crystal  space group  functional  incompressibility [GPa]
GdZn2S3  P-3m1  ML-r2SCAN+rVV10  66
monoclinic MnI2·2H2O  C2/m  ML-r2SCAN+U  14.9